Surrogate-model predictions

{"formula": "P-6m2 NbN(10-12) on I-43d Y2C3(100)", "xc": "ML-estimated r2SCAN+rVV10", "ideal work of separation (W_sep) [J m⁻²]": 3.63}
{"formula": "orthorhombic FeP2(001) with a rhombohedral Bi2Te2Se(0001) overlayer", "xc": "ML-estimated r2SCAN+rVV10", "ideal work of separation (W_sep) [J m⁻²]": 0.73}
{"formula": "P63/mmc Ti2AlN(0001) on Pm-3m YPd3(111)", "xc": "ML-estimated r2SCAN+rVV10", "ideal work of separation (W_sep) [J m⁻²]": 4.48}
{"formula": "cubic Li2Se(111) with a cubic Ni(110) overlayer", "xc": "ML-estimated r2SCAN+rVV10", "remark": "this method failed a lab check: work of separation", "ideal work of separation (W_sep) [J m⁻²]": 1.16}
{"formula": "monoclinic Sr2Ru3O10(10-1) with a cubic BaNbO3(100) overlayer", "xc": "ML-estimated r2SCAN+rVV10", "ideal work of separation (W_sep) [J m⁻²]": 3.87}
{"formula": "rhombohedral AlF3(11-20) with a trigonal SiO2(01-11) overlayer", "xc": "ML-estimated r2SCAN+rVV10", "ideal work of separation (W_sep) [J m⁻²]": 1.77}
{"formula": "trigonal SrMg2Bi2(0001) with a hexagonal TaB2(10-11) overlayer", "xc": "ML-estimated r2SCAN+rVV10", "remark": "this method failed a lab check: work of separation", "ideal work of separation (W_sep) [J m⁻²]": 1.33}
{"formula": "cubic Ag(111) with a cubic NdHg(110) overlayer", "xc": "ML-estimated r2SCAN+rVV10", "ideal work of separation (W_sep) [J m⁻²]": 1.85}
{"formula": "tetragonal NdSF(001) with a cubic BaO(100) overlayer", "xc": "ML-estimated r2SCAN+rVV10", "ideal work of separation (W_sep) [J m⁻²]": 0.68}
{"formula": "Pt3Sn(111) on MgSiN2(100) (β-NaFeO2 structure)", "xc": "ML-estimated r2SCAN+rVV10", "remark": "this method failed its lab check", "separation work [J m⁻²]": 2.17}
{"formula": "cubic HoS(100) with an orthorhombic YGe(001) overlayer", "xc": "ML-estimated r2SCAN+rVV10", "ideal work of separation (W_sep) [J m⁻²]": 1.18}
{"formula": "cubic HfO2(110) with a rhombohedral KLaO2(10-14) overlayer", "xc": "ML-estimated r2SCAN+rVV10", "ideal work of separation (W_sep) [J m⁻²]": 1.74}